Properties predicted by machine learning for materials that may not exist (not calculations).

Sr3CuAg2 [Pnma] by ML-DFT (r2SCAN) -> electrical resistivity at 300 K 33.9 μΩ·cm
tetragonal Be$_2$PoTe [I$\bar{4}$2d], neutral missing tellurium atom ($\mathrm{v_{Te}}$), in the tellurium-rich limit by ML-DFT (r2SCAN) -> E$_f$ 4.42 eV
monoclinic SmGd$_2$O$_4$I [C2/c] by ML-DFT (r2SCAN) -> static dielectric constant κ 15.7
monoclinic MgZn$_6$HgSe$_4$S$_4$ [P2] by ML-r2SCAN+rVV10 (remark: without LO-TO splitting) -> highest phonon wavenumber at q = 0 (without LO–TO splitting) 347 cm^-1
In$_{0.125}$Ga$_{0.875}$As$_{0.8125}$P$_{0.1875}$/In$_{0.4375}$Al$_{0.5625}$As$_{0.5}$P$_{0.5}$ heterojunction, pseudomorphic on GaAs(110) by ML-HSE06 + spin-orbit coupling (remark: this method failed a lab check) -> valence band offset of In$_{0.125}$Ga$_{0.875}$As$_{0.8125}$P$_{0.1875}$ with respect to In$_{0.4375}$Al$_{0.5625}$As$_{0.5}$P$_{0.5}$ 0.38 eV
hexagonal MoSe$_2$ (0001)/tetragonal SrS$_2$ (100) heterostructure by ML-r2SCAN+rVV10 with HSE06 band edges -> valence band offset of MoSe$_2$ with respect to SrS$_2$ -0.53 eV
film of crystalline HfWN$_2$ on a-HfO$_2$, with 2 O/nm² at the interface by ML-DFT (r2SCAN) (remark: a learned potential made the glass) -> W$_{sep}$ (unrelaxed) 4.21 J/m2
interface between ErPt$_2$ and β-Ga$_2$O$_3$ (100) by ML-r2SCAN with HSE06 band edges (remark: this method failed a lab check; 4f levels left out) -> Schottky barrier height for electrons 0.24 eV
RbSeH [P21/m], (001) surface by ML-r2SCAN+rVV10 -> VBM depth below vacuum 4.55 eV
film of Mo$_3$V on a-Al$_2$O$_3$, with 2 O/nm² at the interface by ML-DFT (r2SCAN) (remark: a learned potential made the glass) -> W$_{sep}$ (unrelaxed) 2.17 J/m2
La$_{0.5}$Bi$_{0.5}$LuO$_3$/PbZr$_{0.25}$Ti$_{0.75}$O$_3$ heterojunction, pseudomorphic on LaScO$_3$(001) by an ML model of a dielectric-dependent hybrid + spin-orbit coupling (remark: this method failed a lab check) -> conduction band offset of PbZr$_{0.25}$Ti$_{0.75}$O$_3$ with respect to La$_{0.5}$Bi$_{0.5}$LuO$_3$ -1.49 eV
La2Tc3O9 [P-3c1] by ML-DFT (r2SCAN) -> incompressibility 182 GPa
amorphous Si$_{0.58}$B$_{0.14}$Ge$_{0.14}$Li$_{0.14}$O$_{1.72}$ by ML-r2SCAN+rVV10 (remark: a learned potential made the glass) -> ρ 2.48 g cm⁻³
monoclinic CsNb$_3$O$_8$ [P2$_1$/c], (10$\bar{1}$) facet, from the bulk band edges by ML-hybrid DFT (HSE06) -> VBM depth below vacuum 7.88 eV
Al in the Au matrix (T = 550 K) by ML-DFT (r2SCAN) -> free energy change per solute atom on segregation from the bulk to grain boundaries -0.29 eV
orthorhombic SiRuTe [Pmn2$_1$] by ML-DFT (r2SCAN) -> conduction-band effective mass 0.74 m_0
orthorhombic Hf$_4$V$_3$Mn$_5$ [Amm2] by ML-DFT (r2SCAN) -> intraband plasma frequency 1.99 eV
monolayer Bi2Se3 on Nb(110) by ML-r2SCAN+rVV10 -> W$_{ad}$ (unrelaxed) 5.31 J/m2
Au (001) deposited on BaWO$_4$ (001) by ML-r2SCAN+rVV10 with HSE06 band edges -> Schottky barrier height for electrons 2.79 eV
MoS$_2$ monolayer contacted by HfSiS by ML-r2SCAN+rVV10 -> W$_{ad}$ (unrelaxed) 0.30 J/m2
tetragonal calcium hydride chloride (CaHCl) [P4/nmm] by ML-DFT (r2SCAN) -> high-frequency dielectric constant 3.47
Y27ZnB53 [P-6m2] by ML-DFT (r2SCAN) -> modulus of rigidity (G) 135 GPa
MgZnS2 [I-42d], Fe on Mg's site by ML-hybrid DFT (HSE06) (remark: further charges may be stable) -> (+/0) defect level above the top of the valence band 1.01 eV
HfSe$_2$ monolayer contacted by Pd (111) by ML-r2SCAN+rVV10 -> W$_{ad}$ (unrelaxed) 1.23 J/m2